Estimates for ideal, clean interfaces

compound  method  remark  ideal work of separation (W_sep) [J/m²]
cubic YSe(100)/tetragonal ZrO2(001) stack  ML-r2SCAN+rVV10  this method failed a lab check: work of separation  1.06
orthorhombic NiSi(111)/cubic Cr(110) stack  ML-r2SCAN+rVV10  -  4.46
cubic MgAu(111)/tetragonal Pt2Si(101) stack  ML-r2SCAN+rVV10  -  2.29
tetragonal NbRu(101)/tetragonal ZnSb2O6(100) stack  ML-r2SCAN+rVV10  this method failed a lab check: work of separation  4.45
C2/m Sr2Ru3O10(10-1) on Cmcm Sr3Sn2O7(100)  ML-r2SCAN+rVV10  this method failed a lab check: work of separation  1.1
cubic YPd3(100)/cubic ThO2(111) stack  ML-r2SCAN+rVV10  this method failed a lab check: work of separation  1.05
cubic NaBr(100)/orthorhombic AlO2H(100) stack  ML-r2SCAN+rVV10  -  0.46
hexagonal YSi2(10-11)/hexagonal MnTe(0001) stack  ML-r2SCAN+rVV10  this method failed a lab check: work of separation  0.63